Learned estimates of DFT results (not first-principles results)

Compound, Space group, Functional, Result
SiC₂N₄(111) [Pn3̄m]/WSe₂(0001) [P6₃/mmc], -, ML-r2SCAN+rVV10 with HSE06 band edges, valence-band offset (SiC₂N₄ minus WSe₂) -1.07 eV
orthorhombic CdZnSiO₄, "Pnma, #62", ML-r²SCAN, electron band mass 0.35 m0